Surrogate-model predictions

## P-3m1 BaMg2Sb2(10-11) on Fm-3m NaH(100)
ML-r2SCAN+rVV10 results
ideal work of separation (W_sep): 0.39 J/m^2

## C2/m In2Si2O7(010) on Pnma YAlO3(001)
ML-r2SCAN+rVV10 results
ideal work of separation (W_sep): 1.78 J/m^2

## Al (110) on top of body-centered cubic W (110)
ML-r2SCAN+rVV10 results
ideal work of separation (W_sep): 4.19 J/m^2

## AlTi4N3 (0001) on top of PtTe2 (0001)
ML-r2SCAN+rVV10 results
ideal work of separation (W_sep): 2.43 J/m^2

## Pt (001) coating on scheelite-type HfGeO4 (112)
ML-r2SCAN+rVV10 results
remark: this method failed a lab check: a work of adhesion's change between two substrates
separation work: 1.69 J/m^2

## Ti (0001) on top of Ca2SnO4 (010)
ML-r2SCAN+rVV10 results
remark: this method failed a lab check: work of separation
ideal work of separation (W_sep): 4.7 J/m^2

## Ba2Nb5O9 (001) on top of TaAs (001)
ML-r2SCAN+rVV10 results
ideal work of separation (W_sep): 2.46 J/m^2

## SrBi2O4 (100) on top of HfSiO4 (100)
ML-r2SCAN+rVV10 results
ideal work of separation (W_sep): 0.48 J/m^2

## Cmcm FeAl6(001) on Pm-3m NdZn(110)
ML-r2SCAN+rVV10 results
ideal work of separation (W_sep): 2.36 J/m^2

## Zr(0001) on SiO2(001) (α-cristobalite structure)
ML-r2SCAN+rVV10 results
remark: this method failed a lab check: a work of adhesion's change between two substrates
separation work: 3.17 J/m^2

## β-Co (100) on top of hexagonal CdSe (10-10)
ML-r2SCAN+rVV10 results
remark: this method failed a lab check: work of separation
ideal work of separation (W_sep): 1.5 J/m^2

## TlErS2 (0001) on top of RbTmS2 (0001)
ML-r2SCAN+rVV10 results
ideal work of separation (W_sep): 0.8 J/m^2